RuAl(110) on LiNbO3(11−20) (lithium niobate structure) by ML-r2SCAN+rVV10 with HSE06 band edges => n-type Schottky barrier 1.1 eV
Zn(0001)/Ca-ended CaSnO$_3$(010) interface by ML-r2SCAN+rVV10 with HSE06 band edges => n-type Schottky barrier 0.6 eV
Fe(110)/ZrO2-ended BaZrO$_3$(001) interface by ML-r2SCAN+rVV10 with HSE06 band edges => n-type Schottky barrier 1.3 eV
Al(111)/KBr(001) interface by ML-r2SCAN+rVV10 with HSE06 band edges => n-type Schottky barrier 2.4 eV
Fe(110)/YVO$_4$(110) interface by ML-r2SCAN+rVV10 with HSE06 band edges => n-type Schottky barrier 0.4 eV
Al$_3$Sc(111)/CaF$_2$(110) interface by ML-r2SCAN+rVV10 with HSE06 band edges => n-type Schottky barrier 3.3 eV
Pd(111) on MgO(001) (rock salt structure) by ML-r2SCAN+rVV10 with HSE06 band edges => n-type Schottky barrier 4.1 eV
Ag(111)/Ti-ended CaTiO$_3$(010) interface by ML-r2SCAN+rVV10 with HSE06 band edges => n-type Schottky barrier 0.4 eV
Rh(001) on ZnTiO3(10−14) (ilmenite structure) by ML-r2SCAN+rVV10 with HSE06 band edges => n-type Schottky barrier 1.8 eV
Ga(010)/NaTaO$_3$(001) interface by ML-r2SCAN+rVV10 with HSE06 band edges => n-type Schottky barrier 0.0 eV
Os(0001)/Sr-ended SrSnO$_3$(010) interface by ML-r2SCAN+rVV10 with HSE06 band edges => n-type Schottky barrier 0.5 eV
Pt(111) on YTaO4(010) (M′-fergusonite structure) by ML-r2SCAN+rVV10 with HSE06 band edges => n-type Schottky barrier 1.9 eV
Ag(001)/β-gallia-structured Ga$_2$O$_3$(100) interface by ML-r2SCAN+rVV10 with HSE06 band edges => n-type Schottky barrier 0.3 eV
Cd(0001) on YPO4(100) (zircon structure) by ML-r2SCAN+rVV10 with HSE06 band edges => n-type Schottky barrier 3.2 eV
V(110) on Nb2O5(110) (B-type pentoxide structure) by ML-r2SCAN+rVV10 with HSE06 band edges => n-type Schottky barrier 0.2 eV
Pd(001) on Li2CO3(001) (zabuyelite structure) by ML-r2SCAN+rVV10 with HSE06 band edges => n-type Schottky barrier 4.3 eV